A fitted model's guesses for real and hypothetical materials (not calculations).

## amorphous (Ta2O5)0.562(MgO)0.188(GeO2)0.141(SiO2)0.109
ML-r2SCAN+rVV10 results
remark: a learned potential made the glass
E-modulus: 91 GPa

## CdS0.25Se0.4375Te0.3125–AlSb heterointerface (substrate: AlSb(001))
ML-HSE06 + spin-orbit coupling results
remark: this method failed a lab check
Ec(AlSb) - Ec(CdS0.25Se0.4375Te0.3125): 1.18 eV

## P-3m1 Zr5Te6 (10-10) on a P-3m1 La2O3 (01-11) substrate
ML-r2SCAN+rVV10 with HSE06 band edges results
remark: this method failed a lab check
n-type barrier height: 1.44 eV

## Ag3SbSe4 (I-42m)
ML-r²SCAN results
remark: without LO-TO splitting
highest phonon wavenumber at q = 0 (without LO–TO splitting): 219 1/cm

## Fe (110)/TiSi2 (010) (C54 structure)
ML-r2SCAN+rVV10 results
remark: this method failed a lab check
work of separation (WoS): 3.91 J m-2

## Th2Pt2In (P4/mbm)
ML-r²SCAN results
Drude plasma energy ħΩ_p: 3.81 eV

## C11H16N3O8Sb (P-1, no. 2)
ML-HSE results
estimated band gap: 4.07 eV

## Pb (111)/BeAl2O4 (101) (olivine type)
ML-r2SCAN+rVV10 with HSE06 band edges results
n-type barrier height: 4.52 eV

## CaMgTeSe (P63mc), (20-23) surface, from the bulk band edges
ML-r2SCAN+rVV10 results
valence band maximum below the vacuum level: 5.17 eV

## AlNi5 (P6/mmm), (21-31) surface
ML-r²SCAN results
surface energy γ: 2.22 J m-2

## amorphous (Ta2O5)0.64(Lu2O3)0.19(Al2O3)0.17
ML-r2SCAN+rVV10 results
remark: a learned potential made the glass
E-modulus: 99 GPa

## R-3m PtCoO2 (11-20) on a P4_2/mmc PtS (101) substrate
ML-r2SCAN+rVV10 with HSE06 band edges results
remark: this method failed a lab check
n-type barrier height: 0.86 eV